Q: What does ML-DFT-r2SCAN give for orthorhombic La28MnFePd7 (Immm, orthorhombic)?
A: The interband part of Im ε(ω) at a photon energy of 0.75 eV is 63.

Task: estimate the ML-DFT-r2SCAN result for rhombohedral Mn2Co3TeS (R-3m, rhombohedral).
Answer: interband part of Im ε(ω) at a photon energy of 0.75 eV 17.4

Q: What does ML-DFT-r2SCAN give for tetragonal ZrOsN (P4/nmm, tetragonal)?
A: The interband part of Im ε(ω) at a photon energy of 0.75 eV is 16.8.

Q: What does ML-r2SCAN+rVV10 give for monoclinic Sc4PdSe2Te (P2/m, monoclinic)?
A: The interband part of Im ε(ω) at a photon energy of 0.75 eV is 28.8.

Q: What does ML-DFT-r2SCAN give for LaYRhSi3 (Fmmm)?
A: The interband part of Im ε(ω) at a photon energy of 0.75 eV is 30.3.

Q: What does ML-DFT-r2SCAN give for Mg2GeBiPd6 (Pban)?
A: The interband part of Im ε(ω) at a photon energy of 0.75 eV is 52.

Q: What does ML-DFT-r2SCAN give for monoclinic CaMg9Al3 (C2/m, monoclinic)?
A: The interband part of Im ε(ω) at a photon energy of 0.75 eV is 90.

Task: estimate the ML-DFT-r2SCAN result for trigonal Y4Hf4Nb4Ag4N5 (P31m, trigonal).
Answer: interband part of Im ε(ω) at a photon energy of 0.75 eV 43.2

Task: estimate the ML-DFT-r2SCAN result for hexagonal Sc3Hf4 (P6_3/m, hexagonal).
Answer: interband part of Im ε(ω) at a photon energy of 0.75 eV 42.1

Q: What does ML-DFT-r2SCAN give for monoclinic Ti6SbAs2S3 (C2/m, monoclinic)?
A: The interband part of Im ε(ω) at a photon energy of 0.75 eV is 41.7.

Task: estimate the ML-DFT-r2SCAN result for Ba4MgTi3 (P4/mmm).
Answer: interband part of Im ε(ω) at a photon energy of 0.75 eV 35.7

Task: estimate the ML-DFT-r2SCAN result for tetragonal TiCo5Pd2 (P-4m2, tetragonal).
Answer: interband part of Im ε(ω) at a photon energy of 0.75 eV 57

Q: What does ML-DFT-r2SCAN give for tetragonal ScOsIr2C (P4/mmm, tetragonal)?
A: The interband part of Im ε(ω) at a photon energy of 0.75 eV is 18.1.

Q: What does ML-DFT-r2SCAN give for CaAu2In5 (P4/mmm)?
A: The interband part of Im ε(ω) at a photon energy of 0.75 eV is 66.

Task: estimate the ML-DFT-r2SCAN result for monoclinic Ag4ZnMg2 (C2/m, monoclinic).
Answer: interband part of Im ε(ω) at a photon energy of 0.75 eV 40.0

Q: What does ML-DFT-r2SCAN give for monoclinic YScNb (C2/m, monoclinic)?
A: The interband part of Im ε(ω) at a photon energy of 0.75 eV is 49.4.

Task: estimate the ML-DFT-r2SCAN result for orthorhombic Rh2GaAl (Pmma, orthorhombic).
Answer: interband part of Im ε(ω) at a photon energy of 0.75 eV 20.5

Q: What does ML-DFT-r2SCAN give for Ba2ZnIn3Al4 (P-4m2)?
A: The interband part of Im ε(ω) at a photon energy of 0.75 eV is 29.5.

Task: estimate the ML-DFT-r2SCAN result for Sr2Zn3AlSi4 (P-4m2).
Answer: interband part of Im ε(ω) at a photon energy of 0.75 eV 14.2

Task: estimate the ML-DFT-r2SCAN result for Cu5ClGe (P4/mmm).
Answer: interband part of Im ε(ω) at a photon energy of 0.75 eV 30.7

Task: estimate the ML-DFT-r2SCAN result for ScAl3 (P63/mmc).
Answer: interband part of Im ε(ω) at a photon energy of 0.75 eV 37.0

Q: What does ML-DFT-r2SCAN give for SnRhAs2 (P-3m1)?
A: The interband part of Im ε(ω) at a photon energy of 0.75 eV is 33.7.

Q: What does ML-DFT-r2SCAN give for ZnNi2GePdPt (Pmmn)?
A: The interband part of Im ε(ω) at a photon energy of 0.75 eV is 48.2.

Q: What does ML-DFT-r2SCAN give for monoclinic La6Rh2C (P2_1/c, monoclinic)?
A: The interband part of Im ε(ω) at a photon energy of 0.75 eV is 46.3.

Task: estimate the ML-DFT-r2SCAN result for orthorhombic TbNbB2 (Cmme, orthorhombic).
Answer: interband part of Im ε(ω) at a photon energy of 0.75 eV 27.7

Task: estimate the ML-DFT-r2SCAN result for Ti2NiRh (P4/mmm).
Answer: interband part of Im ε(ω) at a photon energy of 0.75 eV 51

Task: estimate the ML-DFT-r2SCAN result for monoclinic Y3HfAg4Pd2Pt8 (P2/m, monoclinic).
Answer: interband part of Im ε(ω) at a photon energy of 0.75 eV 39.7

Task: estimate the ML-DFT-r2SCAN result for tetragonal Nb4CoSb (P4/mcc, tetragonal).
Answer: interband part of Im ε(ω) at a photon energy of 0.75 eV 50.5

Q: What does ML-DFT-r2SCAN give for hexagonal Sr2CoPdAs2 (P-6m2, hexagonal)?
A: The interband part of Im ε(ω) at a photon energy of 0.75 eV is 13.7.

Q: What does ML-DFT-r2SCAN give for trigonal ThAl2Si2 (P-3m1, trigonal)?
A: The interband part of Im ε(ω) at a photon energy of 0.75 eV is 22.9.

Q: What does ML-DFT-r2SCAN give for tetragonal Sc2HfRh3 (P4/mmm, tetragonal)?
A: The interband part of Im ε(ω) at a photon energy of 0.75 eV is 32.2.

Q: What does ML-DFT-r2SCAN give for tetragonal GaCu3B2Ir11 (P4/mmm, tetragonal)?
A: The interband part of Im ε(ω) at a photon energy of 0.75 eV is 91.